Output of a DFT surrogate (not calculations).

When F replacing Si in SiO2 (space group P3221, no. 154) is calculated with ML-r²SCAN (remark: further charges may be stable), the transition level above valence band (0/-1) is 3.15 eV.

When a H interstitial in GaCuSeS (space group I212121, no. 24) (at the defect's most favorable μ limit) is calculated with ML-r2SCAN with HSE06 band edges (remark: further charges may be stable), the formation energy with Fermi level in mid gap is 1.91 eV.

When MnCdTl2F6 (space group Fm-3m, no. 225) (at a temperature of 300 K) is calculated with ML-r2SCAN+U, the isotopically pure lattice thermal conductivity is 0.88 W/(m K).

When a (100)-oriented BeGe2B2O8 surface (space group I41/acd, no. 142) is calculated with an ML model of the study of adsorption in HSE06 (starting from r2SCAN+rVV10's structures), the adsorption energy of CO by HSE06 is -0.64 eV.

We ran ML-r²SCAN on the (10-12) surface of ScRh2 (space group P63/mmc) and found that its work function is 3.94 eV.

When the Ti3C2Cl2–single-layer BiOBr interface is calculated with ML-r2SCAN+rVV10 with HSE06 band edges (remark: this method failed a lab check), the electron barrier is -0.15 eV.

When As32Sb40Se28 glass is calculated with ML-r2SCAN with HSE06's shift (remark: a learned potential made the glass; this method failed a lab check), the predicted Tauc gap is 0.57 eV.

We ran ML-r²SCAN on Cr3Ta on amorphous HfO2 (remark: a learned potential made the glass; this method failed a lab check) and found that its effective work function is 3.86 eV.

When a (010)-oriented Pd3MoSnTi surface (space group Cmcm, no. 63) is calculated with ML-r2SCAN+rVV10, the work function is 4.61 eV.

When MgCaCs2F6 (space group Fm-3m, no. 225) is calculated with ML-r2SCAN, quasi-harmonic to first order, the mean linear thermal expansion at 300 K by r2SCAN is 21.3 10⁻⁶/K.

When Cr on Ga's site in GaAl3N4 (space group P-43m) is calculated with ML-r2SCAN with HSE06 band edges (remark: further charges may be stable), the transition level above valence band (+1/0) is 2.88 eV.

When Ga4ZnNd2O3 (space group P-6m2, no. 187) is calculated with ML-r²SCAN, the plasma frequency is 3.69 eV.

When Sr8AgP5 (space group P21/m) is calculated with ML-r2SCAN+rVV10, the mean lattice thermal conductivity with one isotope of each element at 300 K by the Boltzmann equation in r2SCAN is 1.28 W/(m K).

We ran ML-r2SCAN+rVV10 with HSE06 band edges on the Ni(100)–single-layer InSe interface (remark: this method failed a lab check) and found that its electron barrier is 0.58 eV.

When a Zn interstitial in M-TaTbO4 (at the defect's most favorable μ limit) is calculated with ML-r2SCAN with HSE06 band edges (remark: further charges may be stable), the formation energy with Fermi level in mid gap is 1.41 eV.

We ran ML-r²SCAN on a (210)-oriented Bi6La9P2N3O15 surface (space group C2, no. 5) and found that its surface energy is 0.69 J/m2.

We ran ML-r²SCAN on Sc2TeO6 (space group P32, no. 145) and found that its mean electron mass is 1.06 m_e.

We ran ML-r2SCAN, quasi-harmonic to first order on Y3NbC4 (space group R-3m) and found that its mean linear thermal expansion at 300 K by r2SCAN is 8.1 10⁻⁶/K.

When GaRu6Co (space group P4/mmm, no. 123) is calculated with ML-r²SCAN, the energy of formation is 0.09 eV/atom.

When PtNiUCsSe5 (space group Cmcm, no. 63) is calculated with ML-r2SCAN+rVV10, the predicted band gap is 0.00 eV.

We ran ML-HSE on N replacing Se in BaSe3 (space group P-421m, no. 113) (remark: further charges may be stable) and found that its transition level above valence band (0/-1) is 1.15 eV.

We ran ML-r2SCAN+rVV10 with HSE06 band edges on an Y(0001) coating on KCl(110) and found that its electron barrier is 1.10 eV.

When 79Al2O3-21Ta2O5 glass (mol%) is calculated with ML-r2SCAN+rVV10 (remark: a learned potential made the glass), the formation energy is -3.17 eV/atom.

We ran ML-r2SCAN+rVV10 with HSE06 band edges on PrB6(111) on a CdF2(111) substrate, lattice match 3 (remark: this method failed a lab check; 4f levels left out) and found that its electron barrier is 0.12 eV.